Properties predicted by machine learning for real and hypothetical materials.

- CsBa6Sn7O21 (R-3), neutral O monovacancy, O-rich: ML-DFT-PBEsol formation energy 0.03 eV
- In0.75Ga0.25As–In0.625Ga0.375As0.0625P0.9375 heterointerface on a (001) Zn0.625Cd0.375Se substrate: ML-HSE06+SOC (remark: this method failed a lab check) electron barrier from the first layer into the second 0.52 eV